Approximate values from a learned model for known or invented materials.

Within ML-DFT-r2SCAN, Ga3Ru2In3 (P-62m) is found to have a small-sphere absorption in water over the 700–1350 nm range of 5.83 μm²/μm³.

Within ML-DFT-r2SCAN, Ca₃V₆O₆N₈ (P-3, trigonal) is found to have an estimated aV (lowest direct gap) of -0.18 eV.

Within ML-DFT-r2SCAN, SrAu4Mg8 (I4/mmm) is found to have a K/μ of 2.62.

Within ML-r²SCAN with HSE06 band edges, HfNi₂Si₂/GaAs (110) (remark: this method failed a lab check) is found to have an EF − Ev at the interface of 0.63 eV.